compound & symmetry & case & theory & remark & result \\
\hline
Zr$_3$Ir$_2$TaGe$_2$Al & Amm2 & - & ML-DFT-r2SCAN & - & plasma frequency 2.84 eV \\
ordered Te$_{0.75}$Se$_{0.25}$Pd$_3$ & Pnma & - & ML-DFT-r2SCAN & - & estimated band gap 0.00 eV \\
Zn$_{0.125}$Mg$_{0.875}$S$_{0.875}$Te$_{0.125}$/Si$_{1-x}$Ge$_x$ (x = 0.59375) heterojunction grown on Ge(001) & - & - & ML-HSE06 + SOC & this method failed a lab check & hole barrier from the first layer into the second -1.84 eV \\
amorphous SiO$_2$/HfO$_2$ stack with an oxide layer whose cations are 75% lutetium and 25% vanadium & - & - & ML-DFT-r2SCAN & a learned potential made the glass; this method failed a lab check; the HfO2 is largely crystalline & threshold shift -0.171 V \\
MgAg$_6$Ga & P4/mmm & - & ML-DFT-r2SCAN & - & estimated band gap 0.00 eV \\
RuIr$_3$Ag$_{12}$ & P$\bar{6}$m2 & - & ML-DFT-r2SCAN & - & shear modulus 43.6 GPa \\
La2MgAg2Pd & P2/m & - & ML-DFT-r2SCAN & - & shear modulus 17.1 GPa \\
ordered Cd$_{0.125}$Zn$_{0.875}$Se & F$\bar{4}$3m & lithium substituting for zinc & ML-r2SCAN with HSE06 band edges & further charges may be stable & transition level above valence band (0/-1) 0.11 eV \\
Zr$_{16}$FeO$_{31}$ & P1 & (100) face & ML-DFT-r2SCAN & - & surface energy 1.36 J/m2 \\
Rb$_2$Na$_3$Zn$_4$In$_2$Cl$_4$F$_{13}$ & P4/mmm & - & ML-r2SCAN+rVV10 & - & mean electron effective mass 0.70 m_e \\
glassy SiC (atomic ratio Si:C = 50:50, density 2.608 g/cm³) & - & - & ML-DFT-r2SCAN & a learned potential made the glass & static dielectric constant 12.3 \\
PtTe/single-layer PtTe$_2$ & - & - & ML-r2SCAN+rVV10 & - & unrelaxed work of separation 0.45 J/m² \\
CaMg$_2$As$_2$ & P1 & - & ML-DFT-r2SCAN & without LO-TO splitting & highest zone-center phonon frequency 298 cm-1 \\
Ti3Y on amorphous Al2O3 & - & - & ML-DFT-r2SCAN & a learned potential made the glass; this method failed a lab check & effective work function 3.45 eV \\
LuHfPtB$_3$C$_3$Bi & R3 & - & ML-DFT-r2SCAN & - & formation energy -0.54 eV/atom \\
monolayer GaSe on TaS2 & - & - & ML-r2SCAN+rVV10 & - & unrelaxed work of separation 0.26 J/m² \\